formula; space group; functional; remark; highest-frequency Γ mode without LO–TO splitting [1/cm]
Cr3O8; P42/mcm; ML-PBEsol+U; without LO-TO splitting; 1081
Ca3Si9P36C; R3m; ML-DFT-r2SCAN; without LO-TO splitting; 585
K3TaNb2(BO3)6; P-1; ML-DFT-r2SCAN; without LO-TO splitting; 1432
La3PoAlS7; P63; ML-DFT-r2SCAN; without LO-TO splitting; 469